Estimated by a model fitted to DFT

wurtzite GaN, Ni on Ga's site next to a vacancy of N by estimated HSE06 => fixed-charge binding energy for Ni_Ga(0) + v_N(+2) → Ni_Ga–v_N(+2) 1.76 eV
rock-salt MgO, chlorine substituting for oxygen next to a hafnium atom occupying a magnesium site by ML-predicted HSE06 => association energy for Cl_O(+1) + Hf_Mg(0) → Cl_O–Hf_Mg(+1) 0.39 eV
hafnon (HfSiO4), F substituting for O and one P atom in place of a host Si atom side by side by surrogate HSE06 => neutral complex dissociation energy 3.75 eV
Si2N2O (Cmc21), Cl interstitial beside Ga at a N site by surrogate HSE06 => reaction energy gain for Ga_N(0) + Cl_i(0) → Ga_N–Cl_i(0) 1.91 eV
rutile GeO2, Se on the O sublattice adjacent to Al substituting for Ge by ML-estimated HSE06 => association energy for Al_Ge(0) + Se_O(+4) + h⁺ → Al_Ge–Se_O(+5) 2.2 eV
β-Ga2O3, B atom occupying a Ga site next to a Ge_Ga substitution by ML-estimated HSE06 => binding energy (positive if they attract) (between neutral defects) 0.08 eV
2H-WS2, nearest-neighbour pair of Ge occupying one W site and a single Ge atom replacing W by ML-HSE06 => Fermi-level-dependent binding energy at the valence band's top -0.05 eV
monoclinic HfO$_{2}$, interstitial vanadium neighboring interstitial carbon by surrogate HSE06 => E$_{bind}$ (energy cost of separating the pair) for (C$_{\mathrm{i}}$-vanadium$_{\mathrm{i}}$)$^{2+}$ formed from C$_{\mathrm{i}}^{0}$ + vanadium$_{\mathrm{i}}^{2+}$ 1.16 eV
diamond-cubic Ge (Fd-3m), Si on Ge's site next to interstitial Cu by ML-predicted HSE06 => binding energy (positive if they attract) (Si_Ge(0) + Cu_i(+1) → Si_Ge–Cu_i(+1)) 0.04 eV
α-quartz SiO2, B on Si's site next to a vacancy of Si by ML-estimated HSE06 => fixed-charge binding energy for B_Si(-1) + v_Si(-3) → B_Si–v_Si(-4) -1.23 eV
HfZrO4 (Pc), Si substituting for Hf as a nearest neighbour of F on the O sublattice, an ordered alloy by ML-estimated HSE06 => binding energy (positive if they attract) (F_O(-1) + Si_Hf(-2) → F_O–Si_Hf(-3)) 0.79 eV
2H-MoS2 (P63/mmc), nearest-neighbour configuration of the Sn-on-Mo substitution and the Lu-on-Mo substitution by ML-predicted HSE06 => binding energy for E_F pinned at the valence band's top 0.08 eV
bixbyite In2O3 (Ia-3), Ge at an In site next to a Ge_In substitution by ML-predicted HSE06 => binding energy of the pair in charge state +2 -0.3 eV
θ-Al2O3, Ca on Al's site next to Fe on Al's site by estimated HSE06 => binding energy associated with Ca_Al(+1) + Fe_Al(+1) → Ca_Al–Fe_Al(+2) 0.29 eV
monoclinic ZrO2, Be_Zr-N_O complex by surrogate HSE06 => binding energy of the neutral pair 3.33 eV
wurtzite AlN (P63mc), Al on N's site next to Be on Al's site by estimated HSE06 => stabilization energy of the pair in Al_N(+1) + Be_Al(-1) → Al_N–Be_Al(0) 1.8 eV
zircon, ZrSiO4, fluorine on the oxygen site next to tantalum substituting for zirconium by ML-HSE06 => fixed-charge binding energy for F_O(-1) + Ta_Zr(-1) → F_O–Ta_Zr(-2) 0.43 eV
4H-SiC, Ba on C's site next to S on C's site by ML-HSE06 => energy released by the reaction Ba_C(-2) + S_C(+2) → Ba_C–S_C(0) 1.68 eV
diamond, nearest-neighbor pair of a Li_i interstitial and an extra, interstitial iron atom by surrogate HSE06 => pair binding energy at total charge +1 1.34 eV
cubic Y2O3, Ag_Y-Li_i pair by ML-estimated HSE06 => binding energy (positive if they attract) (between neutral defects) 4.99 eV
wurtzite ZnO, C on O's site next to Zr on Zn's site by ML-predicted HSE06 => stabilization energy of the pair in C_O(-1) + Zr_Zn(+2) → C_O–Zr_Zn(+1) 1.44 eV
bulk hexagonal BN, nearest-neighbour pair of Mg occupying one B site and substitutional Zr on the B site by ML-HSE06 => binding energy for all-neutral constituents 3.51 eV
rutile TiO2, substitutional Br on the O site and Ga at a site normally held by Ti side by side by estimated HSE06 => binding energy for all-neutral constituents 3.46 eV
zinc-blende ZnS, Ca at a site normally held by Zn paired with W substituting for Zn at nearest-neighbour distance by ML-HSE06 => neutral-state association energy 0.15 eV
cubic AlAs, V_As-Cu_i complex by ML-predicted HSE06 => binding energy (positive if they attract) (v_As(+1) + Cu_i(+1) → v_As–Cu_i(+2)) 0.76 eV
crystalline InGaZnO4, with Ga and Zn ordered in rows, complex of an interstitial Cr atom and a single W atom replacing In at nearest-neighbour separation by ML-HSE06 => binding energy in the neutral charge state 0.65 eV
litharge-type SnO, Al_Sn-Br_O pair by surrogate HSE06 => association energy for Al_Sn(-1) + Br_O(+1) → Al_Sn–Br_O(0) 0.57 eV
zinc-blende SiGe (F-43m), B-on-Si substitution and a single O atom replacing Si on neighbouring sites, an ordered alloy by ML-estimated HSE06 => energy gain upon B_Si(-1) + O_Si(0) → B_Si–O_Si(-1) 0.17 eV
rutile SnO2, N on O's site next to Ti on Sn's site by ML-predicted HSE06 => binding energy in the neutral charge state -0.06 eV
diamond cubic Si (Fd-3m), extra Cu atom between lattice sites directly beside Cu at an interstitial site by surrogate HSE06 => pair binding energy (Cu_i(0) + Cu_i(0) → Cu_i–Cu_i(0)) 0.63 eV
hexagonal La2O3 (P-3m1), Hf on the La sublattice adjacent to the Na_i defect by surrogate HSE06 => binding energy (positive if they attract) (Hf_La(-1) + Na_i(+1) → Hf_La–Na_i(0)) 0.49 eV